Estimated by a model fitted to DFT

compound; space group; system; functional; remark; E(0/−1) - E_VBM [eV]
HfO2; Pca21; Lu on Hf's site next to interstitial Fe; estimated HSE; shallow levels aren't counted; 3.83